Output of a DFT surrogate for known or invented materials.

Crystal, Symmetry, System, Theory, Remark, Trap level E_t − E_v (0/+1) [eV]
monoclinic magnesium zinc oxide (MgZn₃O₄), No. 8, fluorine at the oxygen position, ML-r²SCAN with HSE06 band edges, further charges may be stable, 3.04
tetragonal CdSiP₂, No. 122, vacancy on the phosphorus sublattice, ML-r²SCAN with HSE06 band edges, further charges may be stable, 0.84